Machine-learning estimates, not calculations

ML-estimated HSE06 run on w-AlN, vacancy–As complex (Va_{Al}–As_{N}) (remark: shallow levels aren't counted) finished: (2-/-) defect level above the top of the valence band = 3.56 eV
ML-estimated HSE06 run on monoclinic ZrO2 [P21/c], O–Sr complex (O_{i}–Sr_{Zr}) (remark: shallow levels aren't counted) finished: (0/+) defect level above the top of the valence band = 0.82 eV
ML-estimated HSE06 run on bixbyite In2O3, W–Mo complex (W_{In}–Mo_{In}) (remark: shallow levels aren't counted) finished: (3+/4+) defect level above the top of the valence band = 2 eV
ML-HSE06 run on diamond (C), Br–As complex (Br_{C}–As_{C}) (remark: shallow levels aren't counted) finished: (2+/3+) defect level above the top of the valence band = 0.78 eV
ML-HSE06 run on corundum (Al2O3), S–Nb complex (S_{O}–Nb_{Al}) (remark: shallow levels aren't counted) finished: (0/+) defect level above the top of the valence band = 4.97 eV
ML-HSE06 run on β-Ga2O3 [C2/m], vacancy of Ga next to interstitial Li (remark: shallow levels aren't counted) finished: (0/+) defect level above the top of the valence band = 1.19 eV
surrogate HSE06 run on HfZrO4 [Pc], Ca on Hf's site next to Y on Hf's site, an ordered alloy (remark: shallow levels aren't counted) finished: (3-/-) defect level above the top of the valence band = 1.42 eV
ML-HSE06 run on 4H-SiC, Se–Be complex (Se_{C}–Be_{Si}) (remark: shallow levels aren't counted) finished: (0/+) defect level above the top of the valence band = 0.05 eV
ML-HSE06 run on rhombohedral LaAlO3, Cl–C complex (Cl_{O}–C_{O}) (remark: shallow levels aren't counted) finished: (3+/5+) defect level above the top of the valence band = 2.29 eV
ML-HSE06 run on ceria (CeO2), Nb–Ca complex (Nb_{Ce}–Ca_{Ce}) (remark: shallow levels aren't counted) finished: (-/+) defect level above the top of the valence band = 0.95 eV
surrogate HSE06 run on α-quartz SiO2 [P3221], As–Al complex (As_{O}–Al_{Si}) (remark: shallow levels aren't counted) finished: (-/0) defect level above the top of the valence band = 4.13 eV
surrogate HSE06 run on cubic AlAs, As–Ga complex (As_{i}–Ga_{Al}) (remark: shallow levels aren't counted) finished: (+/2+) defect level above the top of the valence band = 0.2 eV